Surrogate-model predictions

Compound, Theory, Remark, Result
hexagonal MgTe(10-10)/trigonal Ag2BaS2(0001), estimated r2SCAN+rVV10, -, work of separation per unit area 0.8 J/m2
Ru(0001) on RuB2(110) (ruthenium diboride structure), estimated r2SCAN+rVV10, "this method has passed no lab check, and failed one on pairs that react", interface separation energy 4.6 J/m2
SiC(111)A [F-43m]/cubic CdS(110), estimated r2SCAN+rVV10, -, work of separation per unit area 1.7 J/m2
Fm-3m Ni(110) on Pnma PrScO3(100), estimated r2SCAN+rVV10, this method failed a lab check: work of separation, work of separation per unit area 1.9 J/m2